Values estimated by a neural network for materials that may not exist

According to ML-r2SCAN, the (1 0 2) surface of HgZnBe2S4 (space group I-42m, No. 121) has a surface energy per unit area of 0.45 J/m2.
At the ML-PBEsol level, the (1 1 -2) surface of Ti9Ni7Ge8 (space group Pm, No. 6) shows a surface energy per unit area of 2.01 J/m2.